{"compound": "amorphous Zr68Ni11Hf21", "method": "ML-r²SCAN", "remark": "a learned potential made the glass", "formation energy E_f [eV atom⁻¹]": 0.01}
{"compound": "amorphous Nb29Pb27Fe25Hf19 oxide", "method": "ML-r2SCAN+rVV10", "remark": "a learned potential made the glass", "formation energy E_f [eV atom⁻¹]": -2.61}